Values estimated by a neural network (not first-principles results)

1. CdLa5Mn4Te5Ti4 (P-4m2): ML-r²SCAN+rVV10 estimated energy gap 0.00 eV
2. K2NaH2BrO6·4H2O (P-1): ML-r2SCAN meta-GGA estimated energy gap 3.52 eV